formula	space group	functional	static dielectric constant
triclinic CsC$_{4}$O$_{3}$Br$_{2}$H$_{4}$I	P-1, No. 2	ML-r²SCAN	5.43
rhombohedral Ba$_{3}$GeO$_{4}$	R3m, No. 160	ML-r2SCAN and HSE06	18.5
rhombohedral KPbSe	R-3m, No. 166	ML-r2SCAN and r2SCAN+rVV10	13.7
triclinic Zr$_{5}$P$_{3}$O$_{13}$	P-1, No. 2	ML-r2SCAN+U and HSE06	13.6
orthorhombic CoV$_{2}$O(PO$_{4}$)$_{2}$	Pnma, No. 62	ML-r2SCAN+U and HSE06	8.6
trigonal CaCdCoF$_{6}$	P-31c, No. 163	ML-r2SCAN+U and HSE06	6.7
rhombohedral LiY$_{3}$RuO$_{6}$	R-3c, No. 167	ML-r2SCAN and HSE06	18.7
trigonal MgMnTeO$_{6}$	P312, No. 149	ML-r2SCAN+U and HSE06	11.1
triclinic Fe$_{2}$Ta$_{2}$O$_{7}$	P-1, No. 2	ML-PBEsol+U	18.9
orthorhombic CrTe$_{2}$AuS$_{8}$	Pnma, No. 62	ML-r2SCAN and HSE06	11.3
Ba2SbCl	I41/amd	ML-HSEsol	15.2
monoclinic SrZn$_{2}$Ni$_{6}$B$_{4}$O$_{18}$	P2$_{1}$, No. 4	ML-r2SCAN+U, with HSE06's ε∞	11.2